Neural-network predictions for materials that may not exist (not calculations)

[ML-r²SCAN+U] YH3Ni4O12 (Im-3): B/G = 1.94